Output of a DFT surrogate for real and hypothetical materials (not calculations)

ordered Y2Al0.5Ga0.5CrO6 (space group P-1, No. 2) by ML-HSE06 → refractive index n 2.1
TbCrO3 (space group Pnc2, No. 30) by ML-HSE06 → refractive index n 2.1